Calculated results with some random noise added

approximate HSE06 predicts that a S_O substitution next to an extra, interstitial N atom in m-HfO2 (remark: S_O–N_i(+1) can rearrange into a lower defect; S_O–N_i(-1) can rearrange into a lower defect; S_O–N_i can rearrange into a lower defect; a level of S_O–N_i may be missing) has a thermodynamic +1/-1 level above the valence band of 3.45 eV.